Estimates from a network trained on simulations for known or invented materials:

1. amorphous Al63Sr22Y15 oxide: ML-r²SCAN (remark: a learned potential made the glass) static dielectric constant 10.6
2. amorphous Hf47Sr36Zr17 oxide: ML-r²SCAN (remark: a learned potential made the glass) static dielectric constant 16.6
3. SiZrBOxNy glass (Si:Zr:B = 68:26:6, O:N = 60:40): ML-r²SCAN (remark: a learned potential made the glass) static dielectric constant 9.5
4. In0.96Ti0.04O1.52 glass: ML-r²SCAN (remark: a learned potential made the glass) static dielectric constant 16.6
5. Al0.75B0.25O1.5 glass: ML-r²SCAN (remark: a learned potential made the glass) static dielectric constant 7.27
6. Ta0.38Al0.3Hf0.29Sc0.03O2.025 glass: ML-r²SCAN (remark: a learned potential made the glass) static dielectric constant 15.4
7. Te0.62Zr0.3Ge0.08O2 glass: ML-r²SCAN (remark: a learned potential made the glass) static dielectric constant 17.7
8. SiAlLaOxNy glass (Si:Al:La = 63:22:15, O:N = 59:41): ML-r²SCAN (remark: a learned potential made the glass) static dielectric constant 10.2
9. amorphous Fe84Al16 oxide: ML-r²SCAN (remark: a learned potential made the glass) static dielectric constant 14.1
10. Sn0.56Ba0.26Nb0.18O1.83 glass: ML-r²SCAN (remark: a learned potential made the glass) static dielectric constant 14.8
11. Si–B–C–N glass (19 at.% Si, 17 at.% B, 53 at.% C and 11 at.% N, ρ = 2.854 g/cm³): ML-r²SCAN (remark: a learned potential made the glass) static dielectric constant 13.2
12. Ca0.56Al0.27Ta0.17O1.39 glass: ML-r²SCAN (remark: a learned potential made the glass) static dielectric constant 13.0
13. In0.69W0.31O1.97 glass: ML-r²SCAN (remark: a learned potential made the glass) static dielectric constant 15.5
14. Ge0.52Se0.16S0.32 glass: ML-r²SCAN (remark: a learned potential made the glass) static dielectric constant 18.9
15. Zn0.51Ga0.24In0.16W0.09O1.38 glass: ML-r²SCAN (remark: a learned potential made the glass) static dielectric constant 14.0
16. Si0.51Ga0.4In0.09O1.755 glass: ML-r²SCAN (remark: a learned potential made the glass) static dielectric constant 6.90